{"formula": "Hf₂AgZn₁₆", "sg": "R3m", "xc": "ML-r2SCAN", "resistivity times mean free path along best axis [×10⁻¹⁶ Ω m²]": 20}
{"formula": "ZrRh₂Al₅", "sg": "I4/mmm", "xc": "ML-r2SCAN", "resistivity times mean free path along best axis [×10⁻¹⁶ Ω m²]": 16}
{"formula": "NbPd₂Zn₂", "sg": "C2/m", "xc": "ML-r2SCAN", "resistivity times mean free path along best axis [×10⁻¹⁶ Ω m²]": 13}
{"formula": "Fe₃Ni₃AgPd₅", "sg": "P4̄2m", "xc": "ML-r2SCAN", "resistivity times mean free path along best axis [×10⁻¹⁶ Ω m²]": 9}
{"formula": "Zr₂Ag₆Al", "sg": "C2/m", "xc": "ML-r2SCAN", "resistivity times mean free path along best axis [×10⁻¹⁶ Ω m²]": 16}
{"formula": "Ti10Ga2SiBi6P2", "sg": "P-31m", "xc": "ML-r2SCAN", "resistivity times mean free path along best axis [×10⁻¹⁶ Ω m²]": 22}
{"formula": "Lu₂CoAl₃", "sg": "P6₃/mmc", "xc": "ML-r2SCAN", "resistivity times mean free path along best axis [×10⁻¹⁶ Ω m²]": 26}
{"formula": "Fe₃Sc₂Si", "sg": "P3̄m1", "xc": "ML-r2SCAN", "resistivity times mean free path along best axis [×10⁻¹⁶ Ω m²]": 17}